# Output of a DFT surrogate for known or invented materials (not calculations)

Mg3Mn2Ti5N10 [Cm] by ML-r2SCAN → lowest plasma frequency ω_p 1.10 eV
Mg7In6 [R-3m] by ML-r2SCAN → lowest plasma frequency ω_p 6.15 eV
LaTi2Zn9 [R-3m] by ML-r2SCAN → lowest plasma frequency ω_p 2.89 eV
Ba₆InNi₂Pt₂Au₁₀ [P4/mmm, no. 123] by ML-r2SCAN → lowest plasma frequency ω_p 2.37 eV
TaCr₆P₄ [P-6m2, no. 187] by ML-r2SCAN → lowest plasma frequency ω_p 1.23 eV
MgNiSn₄ [I4/mcm, no. 140] by ML-r2SCAN → lowest plasma frequency ω_p 4.36 eV
Mn₂PbC [P6₃/mmc, no. 194] by ML-r2SCAN → lowest plasma frequency ω_p 1.98 eV
Mn₃RhPd₁₂ [I4/m, no. 87] by ML-r2SCAN → lowest plasma frequency ω_p 3.33 eV
LaNi₃Sc [Imma, no. 74] by ML-r2SCAN → lowest plasma frequency ω_p 2.24 eV
Lu₃CrMo₄Se₈ [P6₃/mmc, no. 194] by ML-r²SCAN+rVV10 → lowest plasma frequency ω_p 0.93 eV
Nb5RhPt4 [P4/mmm] by ML-r2SCAN → lowest plasma frequency ω_p 4.85 eV
CuSc6Se5 [C2/m] by ML-r2SCAN → lowest plasma frequency ω_p 2.08 eV